| Compound | Symmetry | Case | Method | Remark | Result |
|---|---|---|---|---|---|
| LiScAl6 | Fm-3m | - | ML-PBEsol | - | energy of formation -0.3 eV per atom |
| In3Sb2PW2O15 | Cm, #8 | substitutional nitrogen on the oxygen site, under the most favorable growth conditions for the defect | ML-r²SCAN with HSE06 band edges | further charges may be stable | formation energy with Fermi level in mid gap 2.1 eV |
| BeWO4 | I-4, #82 | (100) face | ML-r²SCAN+rVV10 | - | ionization potential 8.9 eV |
| PaIn3 | P63/mmc, #194 | - | ML-r²SCAN | - | resistivity at 300 K 31 μΩ cm |
| monolayer PdSe2 on Mo(111) | - | - | ML-r²SCAN+rVV10 with HSE06 band edges | this method failed a lab check | electron barrier 1.3 eV |
| pseudobrookite-type Sc2TiO5 | - | - | ML-GW (G₀W₀@r²SCAN) | - | predicted band gap 5.4 eV |
| Cs5Rb5Na2Ag2Br6O4 | I4/mmm, #139 | - | ML-r²SCAN+rVV10 | - | mean electron mass 0.5 electron masses |
| Gd(SeO4)F | C2/m, #12 | fluorine–oxygen anti-site defect pair, charge: 0 | ML-r²SCAN | - | energy to exchange two nearby atoms 3.0 eV |